Machine-learning estimates, not calculations

{"formula": "monoclinic AlGa₃N₄(010) [wurtzite (11-20)] on a cubic CoAl₂O₄(111) substrate", "xc": "ML-estimated r2SCAN+rVV10", "work of separation [J m⁻²]": 2.1}
{"formula": "monoclinic SrNb₂O₆(010) on a cubic Cu₃VS₄(110) substrate", "xc": "ML-estimated r2SCAN+rVV10", "work of separation [J m⁻²]": 0.6}